Task: estimate the ML-HSE06 hybrid DFT result for tetragonal HgZnBe2S4 (I-4).
Answer: estimated energy band gap 3.24 eV

Q: What does ML-HSE06 hybrid DFT give for monoclinic PbAl2O5 (C2/c)?
A: The estimated energy band gap is 2.97 eV.

Q: What does ML-HSE06 hybrid DFT give for tetragonal YTa4N5 (I4/m)?
A: The estimated energy band gap is 0.00 eV.

Q: What does ML-HSE06 hybrid DFT give for monoclinic CsCuF3 (C2/m)?
A: The estimated energy band gap is 4.45 eV.

Q: What does ML-QSGW give for monoclinic Ba2YScAg2Se6 (C2/m)?
A: The estimated energy band gap is 2.43 eV.

Task: estimate the ML-HSE06 hybrid DFT result for trigonal AgMgCrF6 (P-31c).
Answer: estimated energy band gap 4.92 eV

Task: estimate the ML-HSE06 hybrid DFT result for trigonal Na4Sn3GeP4 (P3m1).
Answer: estimated energy band gap 1.06 eV

Q: What does ML-HSE06 hybrid DFT give for monoclinic Sc3ThTiCN4 (C2/m)?
A: The estimated energy band gap is 0.00 eV.